Estimated by a model fitted to DFT

{"compound": "F-43m CdTe(111)B on P-3m1 BaMg2As2(0001)", "method": "ML-predicted r²SCAN+rVV10", "work of separation W_sep [J/m²]": 0.81}
{"compound": "Pd(001) on Na2O(111) (antifluorite structure)", "method": "ML-predicted r²SCAN+rVV10", "remark": "this method failed a lab check: a work of adhesion's change between two substrates", "work of separation W_sep [J/m²]": 0.75}
{"compound": "Ni(111) on MgO(001) (rock salt structure)", "method": "ML-predicted r²SCAN+rVV10", "remark": "this method failed a lab check: a work of adhesion's change between two substrates", "work of separation W_sep [J/m²]": 1.12}
{"compound": "ZrGe(001) on a TaO2(110) substrate", "method": "ML-predicted r²SCAN+rVV10", "work of separation W_sep [J/m²]": 1.9}
{"compound": "YN(100) on a PtS(101) substrate", "method": "ML-predicted r²SCAN+rVV10", "work of separation W_sep [J/m²]": 1.45}
{"compound": "PtCoO2(01-12) on an IrGe(001) substrate", "method": "ML-predicted r²SCAN+rVV10", "work of separation W_sep [J/m²]": 1.86}
{"compound": "Sr(10-10) on a LiZn(111) substrate", "method": "ML-predicted r²SCAN+rVV10", "work of separation W_sep [J/m²]": 0.95}
{"compound": "scheelite-type BaWO4(101) with an Al(001) overlayer", "method": "ML-predicted r²SCAN+rVV10", "remark": "this method failed a lab check: a work of adhesion's change between two substrates", "work of separation W_sep [J/m²]": 0.57}
{"compound": "K(110) on K-ended KMgF3(001) (cubic perovskite structure)", "method": "ML-predicted r²SCAN+rVV10", "remark": "this method failed a lab check: a work of adhesion's change between two substrates", "work of separation W_sep [J/m²]": 0.18}
{"compound": "ErAs(100) on a HfIr3(111) substrate", "method": "ML-predicted r²SCAN+rVV10", "work of separation W_sep [J/m²]": 2.8}
{"compound": "TiSi2(001) (C49 type) with a Pd(111) overlayer", "method": "ML-predicted r²SCAN+rVV10", "remark": "this method has passed no lab check, and failed one on pairs that react", "work of separation W_sep [J/m²]": 4.28}
{"compound": "RbDyO2(10-14) on a CuInSe2(101) substrate", "method": "ML-predicted r²SCAN+rVV10", "work of separation W_sep [J/m²]": 0.56}
{"compound": "Cu(111) on a CaNb2O4(010) substrate", "method": "ML-predicted r²SCAN+rVV10", "remark": "this method failed a lab check: work of separation", "work of separation W_sep [J/m²]": 1.36}
{"compound": "Hf(10-11) on an YP(100) substrate", "method": "ML-predicted r²SCAN+rVV10", "work of separation W_sep [J/m²]": 2.27}
{"compound": "RbNdO2(0001) on a SnO2(100) substrate", "method": "ML-predicted r²SCAN+rVV10", "work of separation W_sep [J/m²]": 0.69}
{"compound": "KPrO2(0001) on a CaO2H2(0001) substrate", "method": "ML-predicted r²SCAN+rVV10", "work of separation W_sep [J/m²]": 0.53}